Machine-learning estimates, not calculations

α-quartz SiO2, Hf on Si's site next to interstitial N by estimated HSE06 => binding energy of the +1 complex 0.46 eV
β-Ga2O3, 1NN complex of substitutional Te on the O site with one Si atom in place of a host Ga atom by estimated HSE06 => binding energy of the complex formed via Si_Ga(+1) + Te_O(0) → Si_Ga–Te_O(+1) -0.17 eV